## Ga2S3 (No. 36)
ML-r2SCAN shifted to the HSE06 gap results
real refractive index (589 nm): 2.49